Approximate values: calculated results with some random noise added.

Note that the approximate DFT-HSE06 Eb (neutral defects, > 0 is attractive) for lanthanum on the zirconium site complexed with fluorine at an interstitial site in monoclinic ZrO2 (remark: the host may rearrange around La_Zr–F_i(0); the host may rearrange around F_i(0); F_i can rearrange into a lower defect) is 2.57 eV.
Our approximate DFT-HSE06 estimate of the Eb (neutral defects, > 0 is attractive) for lanthanum on the hafnium site complexed with silicon on the hafnium site in o-HfO2 (Pca21) is 0.9 eV.
For substitutional tin complexed with hydrogen at an interstitial site in Si-I, approximate DFT-HSE06 gives the Eb (neutral defects, > 0 is attractive) as about 0.4 eV.
Within the approximate DFT-HSE06 approximation, the Eb (neutral defects, > 0 is attractive) for nitrogen on the oxygen site complexed with silicon on the gallium site in β-Ga2O3 takes the value about 2.11 eV.
For oxygen on the carbon site complexed with phosphorus on the silicon site in 4H-SiC, the approximate DFT-HSE06 Eb (neutral defects, > 0 is attractive) is about 1.26 eV.
The approximate DFT-HSE06 Eb (neutral defects, > 0 is attractive) for C on Si's site next to a vacancy of Ge in zinc-blende SiGe (F-43m, an ordered alloy) (remark: C_Si–v_Ge(0) can rearrange into a lower defect; C_Si(0) can rearrange into a lower defect; v_Ge(0) can rearrange into a lower defect) is about 0.88 eV.
